Values estimated by a neural network (not simulated directly).

crystal	symmetry	case	functional	result
YInCr2O6	R3, no. 146	at 300 K	ML-r²SCAN+U	thermal-conductivity-weighted median phonon lifetime 24.1 ps
Al(SeO4)F	C2/c, no. 15	-	ML-r2SCAN	largest gap in the vibrational density of states (VDOS) 209 1/cm